Surrogate-model predictions for real and hypothetical materials.

Within ML-r2SCAN and HSE06, LaLi2O4 (C2/c, #15) is found to have an ε(0) of 11.2.
Within ML-r²SCAN, Ag2ZnCl4 (Pbam, #55) is found to have an ε(0) of 10.3.
Within ML-r²SCAN, NdYSc2O6 (P21/m, #11) is found to have an ε(0) of 26.0.
Cs2NaNbSb3I11 (P21/m) was studied in ML-r2SCAN and r2SCAN+rVV10, where its ε(0) equals 14.2.
Zr3TiO8 (P1) was studied in ML-r2SCANh, where its ε(0) equals 25.3.
Within ML-r2SCAN+U, with HSE06's ε∞, CuGeO2 (C2/m, #12) is found to have an ε(0) of 9.9.
Cs3Al2P3 (P21/m, #11) was studied in ML-r2SCAN and r2SCAN+rVV10, where its ε(0) equals 11.5.
Cs2CdV2O6Cl2 (Cm, #8) was studied in ML-r²SCAN, where its ε(0) equals 8.9.
LiMnPO4 (Pnma, #62) was studied in ML-r2SCAN+U, with PBEsol+U's ε∞, where its ε(0) equals 9.8.
Within ML-r²SCAN, C34H28O16 (P-1, #2) is found to have an ε(0) of 4.39.
Mn2Zn(OH)6 (Cc, #9) was studied in ML-r²SCAN, where its ε(0) equals 8.7.
CsCuTe4 (P213, #198) was studied in ML-r2SCAN and r2SCAN+rVV10, where its ε(0) equals 15.8.
ErHS (P-6m2, #187) was studied in ML-r2SCAN and r2SCAN+rVV10, where its ε(0) equals 13.4.
SrCu(CO3)2 (P-31c, #163) was studied in ML-r2SCAN+U, with HSE06's ε∞, where its ε(0) equals 8.8.
Within ML-r2SCAN and r2SCAN+rVV10, ordered AcBr1.5Cl1.5 (Pc, #7) is found to have an ε(0) of 9.3.
Within ML-r2SCAN+U and HSE06, CdFe2(AsO4)2(OH)2 (P21/c, #14) is found to have an ε(0) of 11.0.